ScReRu2Si4(102) surface (P-1, triclinic)
functional: ML-DFT (r2SCAN)
direction-averaged surface stress (tensile positive): 2.64 N/m

CdGa2S4 (I-4)
functional: ML-r²SCAN shifted to the HSE06 gap
birefringence at 589 nm: 0.0176